amorphous Ta19.3Nb6.2La4.2O70.2
functional: ML-r2SCAN with HSE06's shift
remark: a learned potential made the glass; this method failed a lab check
estimated E_Tauc: 4.50 eV

amorphous Si22.4La10.2Zr2.5O65
functional: ML-r2SCAN with HSE06's shift
remark: a learned potential made the glass; this method failed a lab check
estimated E_Tauc: 6.17 eV

amorphous GeSiTeS (atomic ratio Ge:Si:Te:S = 13:38:10:39)
functional: ML-r2SCAN with HSE06's shift
remark: a learned potential made the glass; this method failed a lab check
estimated E_Tauc: 1.52 eV

amorphous Ge16Sb28Te28S28
functional: ML-r2SCAN with HSE06's shift
remark: a learned potential made the glass; this method failed a lab check
estimated E_Tauc: 0.84 eV